These calculated values have been blurred a little, so none is exact.

Based on approximate r2SCAN (VASP, relaxed, force limit: 0.01), the shift of the electron barrier for Al_Si at the a-Ti₀.₅₀Si₀.₅₀/Si contact (plane 4, site 8, 4 Si neighbours, wide sample 7) is estimated at about 0.4 eV.
Going by approximate r2SCAN (VASP, unrelaxed, k points: 4), the shift of the electron barrier for a-Ti₀.₃₃Si₀.₆₇/Si (contact sample 3, dopant: P_Si, plane 3, site 1, NN: 4 Si) should be -0.78 eV.
Question: For the As-doped a-Ti₀.₅₀(Si,Ge)0.50/Si₀.₅Ge₀.₅ contact (sample 2, dopant on Ge site 3 in plane 4, with 1 Ge and 3 Si neighbors), what is the shift of the electron barrier in approximate r2SCAN (VASP, unrelaxed, k points: 8)? Answer: -0.4 eV.
If you need the shift of the electron barrier for Sn in a void of the film (site 1, with 4 Ti and 5 Si as neighbours) at a contact of amorphous Ti0.50Si0.50 on Si, sample 23, approximate r2SCAN (VASP, relaxed, k points: 4, spin orbit: False) gives -0.3 eV.
Estimated shift of the electron barrier for P substituting for Ge in the film of an amorphous Ti₀.₅₀(Si,Ge)0.50 contact on Si₀.₅Ge₀.₅ (site 3, 1 Ti and 3 Ge neighbors, sample 11) (approximate r2SCAN (VASP, relaxed)): -0.01 eV.
The approximate r2SCAN (VASP, relaxed) data give the shift of the electron barrier for the Ga-doped a-Ti₀.₅₀(Si,Ge)0.50/Si₀.₅Ge₀.₅ contact (sample 13, dopant on Ge site 3 in plane 5, with 1 Ge and 3 Si neighbors) as 0.65 eV.
With the approximate r2SCAN (VASP, relaxed) functional, the shift of the electron barrier for P for Si in plane 3 (site 1, with 4 Si as neighbours) at a contact of amorphous Ti0.33Si0.67 on Si, sample 4 works out to about -0.79 eV.
What does approximate r2SCAN (VASP, relaxed) give for the shift of the electron barrier of the Si-site Ga impurity in the amorphous overlayer of Ti₀.₅₀(Si,Ge)0.50/Si₀.₅Ge₀.₅ contact sample #7 (site #9, neighbors Ti ×3, Ge ×3, Si ×1)? about -0.1 eV.
This section concerns a substitutional arsenic impurity at the a-Ti₀.₅₀(Si,Ge)0.50-on-Si₀.₅Ge₀.₅ contact (sample 7, atomic plane 4, Si site 1, first shell of 3 Ge and 1 Si), whose shift of the electron barrier in approximate HSE06 + spin-orbit coupling is about -1.4 eV.
Next is a substitutional aluminum impurity at the a-Ti₀.₃₃(Si,Ge)0.67-on-Si₀.₅Ge₀.₅ contact (sample 4, atomic plane 5, Si site 1, first shell of 1 Ge and 3 Si), where approximate HSE06 (VASP, unrelaxed) puts the shift of the electron barrier at 1.1 eV.
Note that the approximate r2SCAN (VASP, unrelaxed, k points: 3) shift of the electron barrier for substitutional Al on Si site 1 (1 Ge and 3 Si neighbours) in plane 3 of the a-Ti₀.₅₀(Si,Ge)0.50/Si₀.₅Ge₀.₅ contact (wide sample 3) is 0.25 eV.
In approximate r2SCAN (VASP, relaxed), the shift of the electron barrier associated with Se substituting for Si in the film (site 14, 5 Ti and 2 Si neighbors) of the amorphous Ti₀.₅₀Si₀.₅₀/Si contact (wide sample 6) is 0.0 eV.
